## GaN–a-Al0.8B0.2O1.5 interface
ML-r²SCAN with hybrid band edges results
remark: a learned potential made the glass; this method failed a lab check
electron barrier height: 3.1 eV

## amorphous Si0.9Ho0.1O1.95 on Ge
ML-r²SCAN with hybrid band edges results
remark: a learned potential made the glass; this method failed a lab check; 4f levels left out
electron barrier height: 4.2 eV